# Neural-network predictions for possibly hypothetical materials (not simulated directly)

Task: estimate the ML-r2SCAN+D3 result for a-Ge$_{11}$Sb$_{5}$Te$_{73}$Se$_{11}$ (remark: a learned potential made the glass).
Answer: ΔE$_{f}$ 0.05 eV/atom

Q: What does ML-DFT-r2SCAN give for a dilute O solute in face-centered cubic gold?
A: The impurity solution energy relative to its pure element is 1.18 eV.

Q: What does ML-r2SCAN+U give for Cl1 O2 Sb1 Sr1 [Cmcm] (for T = 300 K)?
A: The isotopically pure κ$_{ph}$ is 4.2 W m⁻¹ K⁻¹.

Task: estimate the ML-DFT-r2SCAN result for the germanium(II) sulfide (010) surface [Ama2].
Answer: IP 5.03 eV

Task: estimate the ML-r2SCAN+rVV10 result for a neutral C vacancy in CdC4 [C2/c] (C-rich).
Answer: E$_{form}$ 2.75 eV

Q: What does ML-DFT-r2SCAN give for the amorphous SiO$_{2}$/HfO$_{2}$ interface modified by an oxide layer of 75 at.% Th and 25 at.% Ba on a cation basis (remark: a learned potential made the glass; this method failed a lab check; the HfO2 is largely crystalline)?
A: The threshold-voltage change (ΔV$_{TH}$) is -0.715 V.

Task: estimate the ML-DFT-r2SCAN result for Be1 Mg1 S2 [Pbcm] (remark: without LO-TO splitting).
Answer: highest Γ-point phonon frequency 633 cm^-1

Task: estimate the ML-HSE06 + spin-orbit coupling result for In0.5Ga0.5As0.5625P0.4375/Hg0.125Mg0.875S on GaAs(110) (remark: this method failed a lab check).
Answer: ΔE$_{v}$ (first layer relative to the second layer) 2.01 eV

Task: estimate the ML-HSE06 + spin-orbit coupling result for the junction between AlGaAs (Al content 75%) and In$_{0.5}$Al$_{0.25}$Ga$_{0.25}$As$_{0.5625}$Sb$_{0.4375}$, (001) orientation, at the in-plane lattice constant of InP (remark: this method failed a lab check).
Answer: ΔE$_{v}$ (first layer relative to the second layer) -0.65 eV

Q: What does ML-DFT-r2SCAN give for Mg12PdIn3 [R-3m]?
A: The Drude plasma energy ħΩ_p is 5.54 eV.

Task: estimate the ML-DFT-r2SCAN result for C3 Nb2 P3 Ti4 [C2/c].
Answer: Drude plasma energy ħΩ_p 3.14 eV

Q: What does ML-DFT-r2SCAN give for CdPt on a-HfO$_{2}$ (remark: a learned potential made the glass)?
A: The rigid work of separation is 1.17 J m-2.

Task: estimate the ML-DFT-r2SCAN result for the Ca1 N2 Rh2 (011) surface [Fddd].
Answer: E$_{ads}$(F) from r2SCAN -1.64 eV

Task: estimate the ML-HSE06 + spin-orbit coupling result for In0.0625Al0.375Ga0.5625As/In0.0625Al0.9375As0.75P0.25 on In0.125Ga0.875P(001) (remark: this method failed a lab check).
Answer: ΔE$_{c}$ (second layer relative to the first layer) -0.38 eV

Task: estimate the ML-DFT-r2SCAN result for Nb1 Rh5 Zr2 [Pbam].
Answer: ΔE$_{f}$ -0.79 eV/atom

Task: estimate the ML-r2SCAN+rVV10 with HSE06 band edges result for a film of tetragonal Ca$_{4}$As$_{2}$O(001) on orthorhombic MgTe$_{2}$O$_{5}$(001).
Answer: ΔE$_{v}$ (film relative to the substrate) 1.66 eV